Al₂₀FeCo₄Pd₁₂Ru₃ (P4/mmm, #123) was studied in ML-r²SCAN, where its bulk modulus equals 175 GPa.
Within ML-r²SCAN, SrGeN2 (P21/c) is found to have a bulk modulus of 92 GPa.
Within ML-r²SCAN, Dy₂MnAl₃ (R3̄m, #166) is found to have a bulk modulus of 81 GPa.
Within ML-r²SCAN, CaScSi₆O₁₅ (Pnnm, #58) is found to have a bulk modulus of 55 GPa.
Within ML-r²SCAN, La₉Sc₃Fe₃O₁₉ (Imm2, #44) is found to have a bulk modulus of 135 GPa.
Within ML-r²SCAN, SmYS₂ (I4̄, #82) is found to have a bulk modulus of 89 GPa.
VTi2Pd (P4mm) was studied in ML-r²SCAN, where its bulk modulus equals 141 GPa.
Y₂Ni₂O₅ (P1̄, #2) was studied in ML-r2SCAN+U+rVV10, where its bulk modulus equals 152 GPa.
Sc₃O (Cmc2₁, #36) was studied in ML-r²SCAN, where its bulk modulus equals 86 GPa.
Within ML-r²SCAN, Zr₃Rh (P4/mmm, #123) is found to have a bulk modulus of 120 GPa.
Within ML-r²SCAN, Y2Pd5SnSi2 (P4/mbm) is found to have a bulk modulus of 135 GPa.
Within ML-r²SCAN, Eu₂MgGa₂Se₇ (P4̄2₁m, #113) is found to have a bulk modulus of 40 GPa.
Pd₃InH (I4̄3m, #217) was studied in ML-r²SCAN, where its bulk modulus equals 157 GPa.
Yb₂Cu₂In (P4/mbm, #127) was studied in ML-r²SCAN, where its bulk modulus equals 62 GPa.
Within ML-r2SCAN+rVV10, La5Sc3As8 (R-3m) is found to have a bulk modulus of 78 GPa.
Within ML-r²SCAN, NaSi₄BP₄ (P6₃mc, #186) is found to have a bulk modulus of 63 GPa.